- SrPdZnN (P4/nmm), neutral Sr vacancy, Sr-rich: ML-DFT-r2SCAN defect formation energy 4.0 eV